Surrogate-model predictions

Compound & Method & Work of separation [J/m²] \\
\hline
orthorhombic Ni2Ge(001)/orthorhombic TiB(001) & ML-estimated r2SCAN+rVV10 & 4.73 \\
cubic SrTiO3(100)/cubic CaTe(100) & ML-estimated r2SCAN+rVV10 & 0.72 \\